Estimated by a model fitted to DFT

At the ML-HSE06 level, O on the Hf sublattice in the first coordination shell of the W_Hf substitutional defect in HfO2 (Pca21) shows an equilibrium binding energy at mid-gap of 1.02 eV.
According to estimated HSE, a Na interstitial neighboring a vanadium interstitial in diamond cubic Si (Fd-3m, No. 227) has a pair binding energy (E_F at the CBM, positive if bound) of 0.57 eV.
According to estimated HSE06, the Mg_Zr-Fe_i pair in monoclinic ZrO2 (remark: shallow levels aren't counted) has a thermodynamic charge transition level (+3/+1) from the valence band of 0.61 eV.
At the ML-HSE06 level, Nb on Si's site next to interstitial O in 4H-SiC shows an association energy for Nb_Si(+1) + O_i(0) → Nb_Si–O_i(+1) of 1.06 eV.
At the estimated r2SCAN level, interstitial Ti carrying total charge +1 in GaN (P63mc) (wurtzite) shows a diffusion barrier of 1.78 eV.